Surrogate-model predictions

We ran estimated r²SCAN+rVV10 on Li (110) [Im-3m]/LaB6 (111) [Pm-3m] and found that its work of separation is 1.4 J/m².